README: all listed values are machine-learned estimates of what the stated method would give and should not be cited as calculations or measurements. Some random noise has been added.

If ML-predicted r2SCAN is used for Be occupying one Si site at the interface of Si(110) with an overlayer of ErSi (remark: an idealized interface), the resulting dopant segregation energy (positive if the dopant prefers the semiconductor interior to every interface site) is about -1.6 eV.
The ML-predicted HSE06 binding energy (isolated defects minus complex) for neutral pair from neutral constituents for F on Ge's site next to interstitial Zn in zinc-blende SiGe (F-43m, an ordered alloy) is 3.3 eV.
Property: total binding energy (fully separated minus clustered, neutral charge states throughout); system: a complex of one vacancy and three P and one Sb on adjoining lattice sites in diamond-cubic Ge (Fd-3m); ML-predicted HSE06 value: about 5.94 eV.
For a sulfur atom occupying a silicon lattice site paired with hydrogen in an interstitial position in zinc-blende Si<sub>0.5</sub>Ge<sub>0.5</sub> (atomically ordered alloy), the pairing energy (neutral pair from neutral constituents, positive if bound) expected from ML-predicted HSE06 is 2.0 eV.
[ML-predicted r2SCAN] The work of adhesion (energy per area to part the interface into relaxed surfaces, leaving the impurity where the energy is lower) for Mo(110)/V-terminated V$_3$Si(001) with 4.6 B atoms per square nanometre between film and substrate (remark: not checked against measurements) is 4.5 J/m².
Question: For the CoAl(110)-on-ε-TaN-structured TaN(11-20) interface carrying 3.8 atoms of Cl per square nanometre (remark: not checked against measurements), what is the relaxed separation work in ML-predicted r2SCAN? Answer: about 0.1 J/m².
This section concerns Cd on B's site next to vanadium on B's site in h-BN (P63/mmc), whose Eb (> 0 is attractive) for neutral defects in ML-predicted HSE06 is about 4.49 eV.
The segregation energy (negative when the best interface site is more stable than a site inside the semiconductor) that ML-predicted r2SCAN assigns to one Cu atom in an interstitial position at the interface of Si(100) with an overlayer of Y$_5$Sn$_3$ (remark: an idealized interface) is -1.2 eV.
Question: For Cr(110) deposited over Cl at a coverage of 3/4 ML on TiB(101) (remark: this method has passed no lab check, and failed one on pairs that react), what is the relaxed separation work in ML-predicted r2SCAN+rVV10? Answer: 1.9 J/m².
The segregation energy (final minus initial energy as the dopant leaves the semiconductor interior for the best interface site) for N on the Si sublattice at the junction of BeAu and Si(100) (remark: an idealized interface), according to ML-predicted r2SCAN, is -1.6 eV.
Going by ML-predicted r2SCAN, the dopant segregation energy (positive if the dopant prefers the semiconductor interior to every interface site) for Co at an interstitial site sitting between the Sn (white tin) film and the Si(111) surface (remark: an idealized interface) should be -1.3 eV.
For one Sn atom in place of a host Si atom at the interface that Si(100) forms with HfGe (remark: an idealized interface), the interfacial segregation energy at the ML-predicted r2SCAN level of theory is -0.9 eV.
Here the E_bind for neutral defects (positive = bound) for Cr on Ce's site next to P on O's site in ceria (CeO2) (Fm-3m) is given by ML-predicted HSE06 as 3.8 eV.
